monoclinic zinc molybdenum oxide (Zn₂MoO₄) (space group C2/c, no. 15), molybdenum antisite on the zinc site by ML-HSE06 hybrid DFT (remark: further charges may be stable) => transition level above valence band (+1/0) 0.8 eV